We used a machine-learned model to estimate what the named method would give for every value below; these are not calculations or measurements. Some random noise has been added.

Our estimated HSE06 estimate of the full dissociation energy (cost of separating the cluster into a vacancy and individual dopants, all neutral) for a vacant site bordered by three Zn and one Se in substitutional positions in germanium is 5.3 eV.
The table lists the estimated HSE06 binding energy (separated minus paired, all defects neutral) for SiGe (F-43m) with Mg occupying one Si site sitting right next to Br substituting for Si as 1.9 eV.
According to estimated HSE06, the overall cluster binding energy (all species neutral, positive when more stable than the fully separated parts) for a cluster of three Ga and one P substituted next to a vacancy in Si (Fd-3m) equals 5.5 eV.
For one Co atom in an interstitial position trapped by the dopant-decorated vacancy Bi2V in Si (Fd-3m) (remark: all defects neutral), the interstitial-to-cluster binding energy at the estimated HSE06 level of theory is 2.2 eV.
In estimated HSE06, the pairing energy (isolated neutral defects minus neutral pair, positive if bound) associated with the first-neighbour pair formed by Pt at an interstitial site and the O_Ge substitutional defect in SiGe, ordered as zinc blende (the real alloy is random) is about 2.4 eV.
Note that the estimated HSE06 pairing energy (isolated neutral defects minus neutral pair, positive if bound) for one Li atom in place of a host Ge atom with Si at a site normally held by Ge as its nearest neighbour in germanium is 0.2 eV.
Going by estimated HSE06, the defect-defect binding energy for a single Zr interstitial next to substitutional H in germanium (remark: all defects neutral) should be 2.85 eV.
The estimated HSE06 result for the stepwise interstitial binding energy of the complex formed when interstitial Zr joins a vacancy whose nearest neighbours include three Si in germanium (remark: all defects neutral) is 3.2 eV.
Within estimated HSE06, the interstitial-to-cluster binding energy for a dopant-vacancy complex of composition Sb4V in Si (Fd-3m) after capturing one Mo atom in an interstitial position (remark: all defects neutral) comes to 1.1 eV.
In the case of the Zn-on-Ge substitution paired with an extra Hf atom between lattice sites at nearest-neighbour distance in SiGe (F-43m), the neutral-pair binding energy from estimated HSE06 is about 2.1 eV.
Evaluating the complex binding energy (sum of the two neutral formation energies minus that of the neutral pair) for Na at a site normally held by Si next to substitutional Na on the Ge site in SiGe (F-43m) with estimated HSE06 gives 2.2 eV.
When Ge (Fd-3m) containing the B interstitial attached to a vacancy with two Bi on neighbouring lattice sites is treated with estimated HSE06, the sequential binding energy (energy with which the preformed neutral cluster holds one further neutral interstitial) is 3.3 eV.
We report the estimated HSE06 stepwise interstitial binding energy for interstitial vanadium added to a vacancy whose nearest neighbours include four N in Si (remark: all defects neutral) as 0.0 eV.
The value we adopt for the estimated HSE06 attachment energy (one extra neutral interstitial joining a neutral cluster, positive if bound) of an extra Li atom between lattice sites held at the GeV cluster in silicon is 1.71 eV.
The estimated HSE06 value of the complex binding energy (sum of the two neutral formation energies minus that of the neutral pair) for SiGe containing the Se_Ge substitutional defect and Cu on the Ge sublattice as nearest neighbours is about 1.74 eV.
